Estimated by a model fitted to DFT

CaF2(110) covered by YGe(010)
functional: ML-estimated r2SCAN+rVV10
remark: this method failed a lab check: work of separation
interface separation energy: 1.1 J/m2

SrMg(110) covered by Pt(111)
functional: ML-estimated r2SCAN+rVV10
interface separation energy: 3.5 J/m2

Sr3BiN(110) covered by Hf3Ge2(110)
functional: ML-estimated r2SCAN+rVV10
remark: this method failed a lab check: work of separation
interface separation energy: 1.4 J/m2

P6/mmm FeSn(10-10) on P63/mmc Cd(0001)
functional: ML-estimated r2SCAN+rVV10
interface separation energy: 1.3 J/m2

P4/mmm TaRu(110) on P21/c Pd7Se2(001)
functional: ML-estimated r2SCAN+rVV10
interface separation energy: 4 J/m2

SrPd5(10-10) covered by V(111)
functional: ML-estimated r2SCAN+rVV10
interface separation energy: 5 J/m2

CaCN2(11-20) covered by Cu2HgSiS4(010)
functional: ML-estimated r2SCAN+rVV10
interface separation energy: 0.5 J/m2

BaAgSb(10-10) covered by CoPt(101)
functional: ML-estimated r2SCAN+rVV10
remark: this method failed a lab check: work of separation
interface separation energy: 1.6 J/m2